compound; symmetry; functional; transverse contraction ratio
ordered ScTe0.25Se0.375S0.375; C2/m; ML-r2SCAN; 0.26